Approximate values from a learned model (not simulated directly)

Calculations on the As(0001)–ML ZrSe3 interface with ML-r²SCAN+rVV10 with HSE06 band edges (remark: this method failed a lab check) yield an electron injection barrier of 0.41 eV. With ML-r²SCAN+rVV10 with HSE06 band edges, we obtain for monolayer SnSe on Pt3Sn(111) (remark: this method failed a lab check) an electron injection barrier of 0.91 eV. With ML-r²SCAN+rVV10 with HSE06 band edges, we obtain for the RuAl(110)–ML SnS2 interface (remark: this method failed a lab check) an electron injection barrier of 0.77 eV. Calculations on the Sn(101)–ML BiOBr interface with ML-r²SCAN+rVV10 with HSE06 band edges (remark: this method failed a lab check) yield an electron injection barrier of -0.35 eV. Calculations on the Ir(110)–ML WS2 interface with ML-r²SCAN+rVV10 with HSE06 band edges (remark: this method failed a lab check) yield an electron injection barrier of 0.94 eV. With ML-r²SCAN+rVV10 with HSE06 band edges, we obtain for the RhTe2–ML PbI2 interface (remark: this method failed a lab check) an electron injection barrier of 0.78 eV. Calculations on the Au(110)–ML GeS interface with ML-r²SCAN+rVV10 with HSE06 band edges (remark: this method failed a lab check) yield an electron injection barrier of 1.02 eV. Calculations on monolayer SnS on PdBi2 with ML-r²SCAN+rVV10 with HSE06 band edges (remark: this method failed a lab check) yield an electron injection barrier of 0.79 eV. With ML-r²SCAN+rVV10 with HSE06 band edges, we obtain for the TiS2–ML ZrS3 interface (remark: this method failed a lab check) an electron injection barrier of 1.20 eV. Calculations on the Sc(0001)–ML SnS interface with ML-r²SCAN+rVV10 with HSE06 band edges (remark: this method failed a lab check) yield an electron injection barrier of 0.95 eV. With ML-r²SCAN+rVV10 with HSE06 band edges, we obtain for the TaC(100)–ML BiOCl interface (remark: this method failed a lab check) an electron injection barrier of -0.49 eV. Calculations on the VN(100)–ML PtS2 interface with ML-r²SCAN+rVV10 with HSE06 band edges (remark: this method failed a lab check) yield an electron injection barrier of 0.65 eV. Calculations on the Re(10-10)–ML PtSe2 interface with ML-r²SCAN+rVV10 with HSE06 band edges (remark: this method failed a lab check) yield an electron injection barrier of 1.52 eV. Calculations on the ZrSiSe–ML MoTe2 interface with ML-r²SCAN+rVV10 with HSE06 band edges (remark: this method failed a lab check) yield an electron injection barrier of 1.16 eV. With ML-r²SCAN+rVV10 with HSE06 band edges, we obtain for the TiTe2–ML PdS2 interface (remark: this method failed a lab check) an electron injection barrier of 0.97 eV. With ML-r²SCAN+rVV10 with HSE06 band edges, we obtain for monolayer h-BN on PtTe (remark: this method failed a lab check) an electron injection barrier of 3.58 eV. Calculations on monolayer SnO on Rh(111) with ML-r²SCAN+rVV10 with HSE06 band edges (remark: this method failed a lab check) yield an electron injection barrier of 1.81 eV. Calculations on monolayer PbI2 on TiTe2 with ML-r²SCAN+rVV10 with HSE06 band edges (remark: this method failed a lab check) yield an electron injection barrier of 0.78 eV. Calculations on the Ru(10-10)–ML WSi2N4 interface with ML-r²SCAN+rVV10 with HSE06 band edges (remark: this method failed a lab check) yield an electron injection barrier of 0.64 eV. Calculations on the Cu(100)–ML SnSe interface with ML-r²SCAN+rVV10 with HSE06 band edges (remark: this method failed a lab check) yield an electron injection barrier of 0.57 eV. Calculations on the PdTe2–ML SnSe2 interface with ML-r²SCAN+rVV10 with HSE06 band edges (remark: this method failed a lab check) yield an electron injection barrier of 0.17 eV. With ML-r²SCAN+rVV10 with HSE06 band edges, we obtain for monolayer BiOCl on TaN(110) (remark: this method failed a lab check) an electron injection barrier of -0.07 eV. Calculations on the Pt(110)–ML antimonene interface with ML-r²SCAN+rVV10 with HSE06 band edges (remark: this method failed a lab check) yield an electron injection barrier of 0.96 eV. Calculations on the NbSe2–ML Bi2Te3 interface with ML-r²SCAN+rVV10 with HSE06 band edges (remark: this method failed a lab check) yield an electron injection barrier of 0.37 eV. Calculations on the Mo(111)–ML GaS interface with ML-r²SCAN+rVV10 with HSE06 band edges (remark: this method failed a lab check) yield an electron injection barrier of 1.00 eV. Calculations on the NiSi2(111)–ML BiOI interface with ML-r²SCAN+rVV10 with HSE06 band edges (remark: this method failed a lab check) yield an electron injection barrier of -0.25 eV. With ML-r²SCAN+rVV10 with HSE06 band edges, we obtain for monolayer GeSe on Cu(111) (remark: this method failed a lab check) an electron injection barrier of 0.93 eV. With ML-r²SCAN+rVV10 with HSE06 band edges, we obtain for monolayer WS2 on CoSi2(110) (remark: this method failed a lab check) an electron injection barrier of 0.79 eV. Calculations on the Sn(101)–ML SnSe2 interface with ML-r²SCAN+rVV10 with HSE06 band edges (remark: this method failed a lab check) yield an electron injection barrier of 0.05 eV. With ML-r²SCAN+rVV10 with HSE06 band edges, we obtain for the AuAl2(111)–ML BiOBr interface (remark: this method failed a lab check) an electron injection barrier of -0.49 eV. Calculations on the PtTe–ML GaS interface with ML-r²SCAN+rVV10 with HSE06 band edges (remark: this method failed a lab check) yield an electron injection barrier of 1.18 eV. Calculations on the Ru(11-20)–ML PtTe2 interface with ML-r²SCAN+rVV10 with HSE06 band edges (remark: this method failed a lab check) yield an electron injection barrier of 1.21 eV.